# Machine-learning estimates for materials that may not exist (not simulated directly)

With ML-DFT (r2SCAN), we obtain for Mg3PtZn [C2/m] a crystal binding energy relative to isolated atoms of 2.89 eV per atom.
Calculations on orthorhombic Ca₃Au₆Sn₅ [Immm, no. 71] with ML-DFT (r2SCAN) yield a −ε_1/ε_2 at 633 nm of 0.45.